crystal, symmetry, case, method, energy to exchange two nearby atoms [eV]
Nb4SiC2S, P-6m2, "Si and Nb on each other's sites, charge: 0", ML-r2SCAN, 4.21
Ce₃Ni, Pnma, "Ce–Ni exchange defect, charge: 0", ML-r2SCAN, 2.17
Ba₃Cu, Cmcm, "Cu–Ba exchange defect, charge: 0", ML-r2SCAN, 2.07
Sc₂HfAu₃, Cmmm, "Sc–Au exchange defect, charge: 0", ML-r2SCAN, 1.53